{"formula": "junction between Si₁₋ₓSnₓ (x = 0.125) and Si₁₋ₓGeₓ (x = 0.28125), pseudomorphic on Si₀.₂₅Ge₀.₇₅(001)", "xc": "ML-HSE06 + spin-orbit coupling", "remark": "this method failed a lab check", "electron barrier from the first layer into the second layer [eV]": -0.06}
{"formula": "Zn0.6875Cd0.3125Se/InAs0.375P0.625 on InP(001)", "xc": "ML-HSE06 + spin-orbit coupling", "remark": "this method failed a lab check", "electron barrier from the first layer into the second layer [eV]": -0.26}
{"formula": "junction between MgS₁₋ₓTeₓ (x = 0.375) and GaSb, pseudomorphic on In₀.₂₅Al₀.₇₅Sb(001)", "xc": "ML-HSE06 + spin-orbit coupling", "remark": "this method failed a lab check", "electron barrier from the first layer into the second layer [eV]": -0.59}
{"formula": "junction between CdTe and InP, pseudomorphic on GaAs(001)", "xc": "ML-HSE06 + spin-orbit coupling", "remark": "this method failed a lab check", "electron barrier from the first layer into the second layer [eV]": -0.01}
{"formula": "junction between InAs and AlP₁₋ₓSbₓ (x = 0.75), pseudomorphic on Cd₀.₂₅Mg₀.₇₅Se(110)", "xc": "ML-HSE06 + spin-orbit coupling", "remark": "this method failed a lab check", "electron barrier from the first layer into the second layer [eV]": 1.00}
{"formula": "junction between CdₓZn₁₋ₓO (x = 0.125) and InSb, pseudomorphic on Mg₀.₀₆₂₅Zn₀.₉₃₇₅O(0001)", "xc": "ML-HSE06 + spin-orbit coupling", "remark": "this method failed a lab check", "electron barrier from the first layer into the second layer [eV]": -0.06}
{"formula": "junction between GaSb and CdₓMg₁₋ₓS (x = 0.3125), pseudomorphic on InP(001)", "xc": "ML-HSE06 + spin-orbit coupling", "remark": "this method failed a lab check", "electron barrier from the first layer into the second layer [eV]": -0.16}
{"formula": "In0.3125Ga0.6875As/In0.5Al0.25Ga0.25P on InP(001)", "xc": "ML-HSE06 + spin-orbit coupling", "remark": "this method failed a lab check", "electron barrier from the first layer into the second layer [eV]": 0.67}